Estimates, from a fitted model

The ML-estimated bandgap of orthorhombic O6SY2 (P212121) (room temperature) is 6.43 eV.
The ML-estimated lattice constant a of rhombohedral Hf6PrSn4 (R-3m) (room temperature) is 7.19 angstroms.
The ML-estimated refractive index of rhombohedral Ag3DySe3 (space group R3m) (room temperature) is 2.95.
The ML-estimated Young modulus of Fe2GdLaO6 (room temperature) is 173 GPa.
The ML-estimated bandgap of Cd8FRh5S15 (room temperature) is 1.16 eV.
The ML-estimated shear modulus of TlMnGa (room temperature) is 34.9 GPa.
The ML-estimated shear modulus of MgO7Se2 (room temperature) is 31.2 GPa.
The ML-estimated enthalpy of formation of MoRu (room temperature) is 0.09 eV/atom.